Rough figures, taken from calculations and perturbed at random.

Evaluating the three-dimensional migration energy for migration of the In interstitial in bixbyite Y2O3 (charge state +1) with approximate r2SCAN meta-GGA gives 0.7 eV.
With the approximate r2SCAN meta-GGA functional, the E_rel (substitutional, Si atomic layer 2, main interface site = 0) for an interfacial Se_Ge or Se_Si defect in the Si0.5Ge0.5/Si(110) heterostructure (1.19×10¹⁴ per cm²) (remark: the alloy is an ordered stand-in) works out to about 0.07 eV.
Turning to H as an interstitial at the interface of Ge on Si0.25Ge0.75(001) (1.59×10¹⁴ per cm²) (remark: the alloy is an ordered stand-in), the approximate r2SCAN meta-GGA interfacial segregation energy relative to bulk Si0.25Ge0.75 amounts to about 0.04 eV.
In this work, the shift in band alignment of Al0.25Ga0.75As with respect to GaAs for N in place of As at the interface of Al0.25Ga0.75As on GaAs(001) (0.78×10¹⁴ per cm²) at the approximate r2SCAN meta-GGA level is 0.04 eV.
For reference, the approximate r2SCAN+rVV10 with HSE06 band edges conduction-band edge of InOCl above that of SnO for an InOCl/SnO van der Waals heterostructure is -1.79 eV.
Property: conduction-band edge of GaSe above that of CdPSe3; system: a GaSe/CdPSe3 van der Waals heterostructure; approximate r2SCAN+rVV10 with HSE06 band edges value: 1.06 eV.
Our approximate r2SCAN (VASP, relaxed, k points: 4) estimate of the electron injection barrier shift for B substituting for Ge in the film of an amorphous Ti0.50(Si,Ge)0.50 contact on Si0.5Ge0.5 (site 1, 5 Ti and 1 Ge neighbors, sample 13) is about 0.19 eV.
